Estimates, from a fitted model

For each compound: ML-estimated elastic constant C11 [GPa]; ML-estimated indentation hardness [GPa]; ML-estimated volume per atom V₀ [Å³ per atom]
Ag0.82Ge0.18 = 124 2.57 16.9
Ho10S19 = 150 4.09 19.8
SrB2RuPb = 181 6.2 17.5
Ni2Ru = 353 1.82 11.9
KHoTe2 (R-3m) = 59 1.25 35
Mg(KO)2 = 96 2.54 17.1
PrSbO4 = 241 6.9 13.5
Co54Mn23Fe23 = 214 3.10 11.9
Ni0.1ErCoGa4.9 = 184 4.03 16.8
La0.5Ti0.5N0.94 = 270 13.3 13.9
DyNi2B2N = 319 12.4 10.7
Nb0.19Mo0.81 = 413 3.25 15.9
ZrV = 134 3.23 18.5
LaCo = 81 2.03 23
Zr(CrO4)2 = 115 4.90 14.6
Ce2Ga9RhSn2 = 128 3.38 20
C0.95O0.05I4 = 12.4 0.85 39
O3Sb5.19Te1.81 = 104 1.90 23